Machine-learning estimates, not calculations

ML-estimated r2SCAN gives diffusing W interstitials in charge state +1 in AlAs (zinc-blende) a migration enthalpy of 1.64 eV.
ML-r2SCAN gives diffusing Cu interstitials, q = +2 in Al2O3 (space group C2/m) (θ-phase) a migration barrier of 0.26 eV.
ML-predicted r2SCAN gives migration of interstitial tellurium in Ga2O3 (space group C2/m) (β-phase, charge +6) a migration enthalpy of 2.41 eV.
ML-predicted HSE06 predicts that the +1 state of As on the Se site paired with a Se vacancy in ZnSe (zinc-blende) has a migration barrier of 1.72 eV.